Estimated by a model fitted to DFT

ML-HSE06 hybrid DFT run on ferroelectric orthorhombic HfO2, H interstitial defect complexed with Hf-site B finished: binding energy (positive if they attract) (Fermi level at the host's own trapped hole's level) = 0.77 eV